Values estimated by a neural network for real and hypothetical materials.

amorphous W-In-B (31 at.% In and 4 at.% B, balance W); ML-r²SCAN (remark: a learned potential made the glass); formation energy E_f: 0.51 eV/atom
amorphous S-Se-As-Si (30 at.% Se, 24 at.% As and 15 at.% Si, balance S); ML-HSE06 (remark: a learned potential made the glass); estimated band gap E_g excluding band-tail states: 2.75 eV
C2 Co1 Sm2(001) surface [I4/mmm, tetragonal]; ML-r²SCAN; work function: 2.82 eV
H3 Os2 V2 [Pbam, orthorhombic]; ML-r2SCAN+rVV10; shear modulus: 162 GPa
Cd1 K1 Mg1 Se4 Te1(100) surface [Pc, monoclinic]; ML-r2SCAN+rVV10; surface energy γ: 0.32 J/m²
bilayer of Sr2In2S5; ML-r2SCAN+rVV10 (remark: this method failed a lab check); separation work: 0.369 J/m²
SrGe7N10 [Pc]; ML-r²SCAN (remark: without LO-TO splitting); highest optical phonon frequency at Γ: 973 1/cm
R-3c Cr2O3(0001) on Pnma Sr2Sn(100); ML-r2SCAN+rVV10 (remark: this method failed a lab check); interface separation energy: 2.15 J/m²
amorphous hafnium niobium aluminum zirconium oxide (Hf0.58Nb0.25Al0.13Zr0.04O2.06); ML-r2SCAN with HSE06's shift (remark: a learned potential made the glass; this method failed a lab check); estimated Tauc gap: 4.38 eV
Ge1 Ni1 O4 Zn1(100) surface [Pnma, orthorhombic]; ML-r²SCAN; IP: 5.65 eV
Ag3 P1 Te4 [Pmn2_1, orthorhombic], Zn_Ag center; an ML model of the study of a defect (r2SCAN, against HSE06's band edges) (remark: further charges may be stable); defect formation energy for a midgap Fermi level, minimized over the allowed atomic chemical potentials: 0.71 eV
SrMn2F6 [P-31m]; ML-r2SCAN+U and HSE06; static ε_r: 7.2
Sr5RhAu2N [Cmc21]; ML-r²SCAN; ω_p: 1.82 eV
CrRh2Au [P4/mmm], (102) surface; ML-RPBE; RPBE ΔE_ads(*H): -0.47 eV
Pmn21 AgCu2PS4(010) on F-43m CdSe(110); ML-r2SCAN+rVV10 (remark: this method failed a lab check); interface separation energy: 0.34 J/m²
CaTl in contact with a-HfSiO4; ML-r²SCAN (remark: a learned potential made the glass); unrelaxed work of separation: 2.02 J/m²
InIrS3 [R-3], (10-14) surface, from the bulk band edges; ML-HSE06; IP: 6.06 eV
K(110) on NiSi(210) (MnP structure); ML-r2SCAN+rVV10 (remark: this method failed a lab check); work of interfacial separation per unit area: 1.34 J/m²
Tl in Ru at 500 K; ML-r²SCAN; segregation free energy at grain boundaries (ΔF_seg): -0.98 eV
Ge2 O8 Sr2 Ti1 [P4bm, tetragonal], V_Sr (q = 0) center, in the strontium-rich limit; ML-r²SCAN; energy of formation: 10.74 eV
La6YScP8 [C2/m]; ML-HSE06; estimated band gap: 0.00 eV
Ti3Pd5 on BP(001); ML-r²SCAN; interfacial energy γ: 0.82 J/m²
Cs1 K5 O9 Ru2 [Pnma, orthorhombic]; ML-PBE0; enthalpy of formation: -1.36 eV/atom
Cr(110) deposited on LaB6(111); ML-r2SCAN+rVV10 (remark: this method failed a lab check); work of interfacial separation per unit area: 2.96 J/m²